Machine-learning estimates, not calculations

Calculations on the niobium-sodium pair (Nb_Hf–Na_Hf) in m-hafnia with estimated hybrid DFT (HSE06) (remark: shallow levels aren't counted) yield a (-3/-4) thermodynamic transition level above the valence band edge of 5.31 eV.
With surrogate DFT (r2SCAN), we obtain for interstitial vanadium diffusion in 4H-silicon carbide (+1 charge state) a migration barrier of 3.11 eV.